Estimated by a model fitted to DFT

ML-r2SCAN+rVV10 run on Ba₃MgNb₂O₉(11-20) on a ZnSe(110) substrate finished: work per unit area to separate the interface into two free surfaces = 0.8 J/m^2
ML-r2SCAN+rVV10 run on ScB₂(10-11) on a MgSe₂(100) substrate (remark: this method failed a lab check: work of separation) finished: work per unit area to separate the interface into two free surfaces = 2.05 J/m^2
ML-r2SCAN+rVV10 run on TbZn(111) on an AuSn(10-10) substrate finished: work per unit area to separate the interface into two free surfaces = 2.57 J/m^2
ML-r2SCAN+rVV10 run on Cu(110) on a SmRh(110) substrate finished: work per unit area to separate the interface into two free surfaces = 3.08 J/m^2
ML-r2SCAN+rVV10 run on CuS₂(100) on a Bi₂O₂Se(101) substrate (remark: this method failed a lab check: work of separation) finished: work per unit area to separate the interface into two free surfaces = 0.41 J/m^2
ML-r2SCAN+rVV10 run on Ti(0001) on a Ba₂ZnO₃(010) substrate (remark: this method failed a lab check: work of separation) finished: work per unit area to separate the interface into two free surfaces = 1.33 J/m^2
ML-r2SCAN+rVV10 run on PbTe(100) on a FeF₂(001) substrate finished: work per unit area to separate the interface into two free surfaces = 0.96 J/m^2
ML-r2SCAN+rVV10 run on Ag₃Sn(001) on a BaCu₂S₂(001) substrate (remark: this method failed a lab check: work of separation) finished: work per unit area to separate the interface into two free surfaces = 1.2 J/m^2